Surrogate-model predictions for real and hypothetical materials:

SrZn2Si2 [P4/nmm] by ML-DFT-r2SCAN → E_form -0.32 eV per atom